Q: What does ML-DFT (r2SCAN) give for CoV<sub>2</sub>Au<sub>4</sub> (#12)?
A: The bulk elastic modulus is 142 GPa.